Output of a DFT surrogate for real and hypothetical materials (not calculations).

[ML-r²SCAN] Gd4TiO4Se4 (C2/m, No. 12): mh = 0.8 m_e
[ML-r²SCAN] BaMgRu2Fe2 (P4mm, No. 99): bulk modulus B = 48 GPa
[ML-PBEsol+U, on the structure from r2SCAN+U] LaTi2NbO8 (Cmmm): ion-clamped dielectric constant = 6.6
[ML-r²SCAN] amorphous Al0.55Ge0.31Si0.14O1.725 (remark: a learned potential made the glass): total dielectric constant (electronic + ionic) = 8